Machine-learning estimates, not calculations

crystal	method	remark	work of separation [J m⁻²]
Ta(110) on WO3(010) (monoclinic tungsten trioxide structure)	estimated r2SCAN+rVV10	this method failed a lab check: a work of adhesion's change between two substrates	2.9
Al5C3N (0001) covered by Nb2O5 (100)	estimated r2SCAN+rVV10	-	1.35
R-3m Ti5Al2C3(0001) on R-3c Zr3O(11-23)	estimated r2SCAN+rVV10	-	3.45
Rb2Te (110) covered by NiB (010)	estimated r2SCAN+rVV10	this method failed a lab check: work of separation	0.62
SrO (100) covered by Fe2O3 (01-12)	estimated r2SCAN+rVV10	-	2.06
Cs2ZrCl6 (100) covered by V3Ge (100)	estimated r2SCAN+rVV10	this method failed a lab check: work of separation	0.36
MgGeAs2 (100) covered by Ag (100)	estimated r2SCAN+rVV10	this method failed a lab check: work of separation	1.13
TiSi2 (111) (Fddd) covered by MnAl (001)	estimated r2SCAN+rVV10	-	3.34
ZnGa2O4 (110) covered by BeS (110)	estimated r2SCAN+rVV10	-	1.4
ZnSnF6 (01-12) covered by DyH2 (110)	estimated r2SCAN+rVV10	this method failed a lab check: work of separation	2.91
Cmcm CrB(010) on Pnnm PtGe2(101)	estimated r2SCAN+rVV10	-	3.62
monoclinic BiVO4 (110) covered by ZrNi3 (10-11)	estimated r2SCAN+rVV10	this method failed a lab check: work of separation	3.3